Rough figures, taken from calculations and perturbed at random.

With exchange and correlation described by approximate r2SCAN+rVV10 with HSE06 band edges, the conduction-band offset (top layer minus the bottom layer) for a bilayer with MoSTe on top of MoSSe is about 0.17 eV.
Note on a bilayer with BiTeCl on top of WTe2 (remark: unreliable, as it has next to no gap): conduction-band offset (top layer minus the bottom layer) with approximate r2SCAN+rVV10 with HSE06 band edges is -1.60 eV.
The conduction-band offset (top layer minus the bottom layer) that approximate r2SCAN+rVV10 with HSE06 band edges assigns to PdSe2 on HfSe2 is 0.89 eV.
The approximate r2SCAN+rVV10 with HSE06 band edges result for the conduction-band offset (top layer minus the bottom layer) of a bilayer with InOBr on top of ZrSeS is 0.27 eV.
For the conduction-band offset (top layer minus the bottom layer) for SiH on HfNBr, the approximate r2SCAN+rVV10 with HSE06 band edges value is about 1.4 eV.
The approximate r2SCAN+rVV10 with HSE06 band edges functional places the conduction-band offset (top layer minus the bottom layer) for CdBr2 on HfS2 at 2.04 eV.
